Neural-network predictions for real and hypothetical materials

Compound, Space group, System, Theory, Remark, Result
Mg3CaO4, #65, -, ML-r2SCAN, -, ε_∞ (r2SCAN) 3.20
Ba4Ti2Ni2Te3Pb, C2/c, Ga on Ti's site, ML-r2SCAN with HSE06 band edges, further charges may be stable, acceptor level (-/0) above E_v 0.41 eV